Estimates, from a fitted model

Cs2TaIn2AgS7 (room temperature) — ML-estimated Debye temperature Θ_D: 220 K